At the ML-r2SCAN+rVV10 with HSE06 band edges level, Co(0001) on NaTaO3(010) (orthorhombic perovskite structure) shows a Φ_Bn of 0.40 eV.
At the ML-r2SCAN+U level, Mn2VCr3F16 (space group I41/a) shows a m_e* of 14.4 m_0.
According to ML-r2SCAN+rVV10 with HSE06 band edges, the magnesium(0001)/quartz-type silica(0001) interface has a Φ_Bn of 1.93 eV.
At the ML-r2SCAN+rVV10 level, amorphous Si62Na20K18 oxide (remark: a learned potential made the glass) shows a Young's modulus of 43.2 GPa.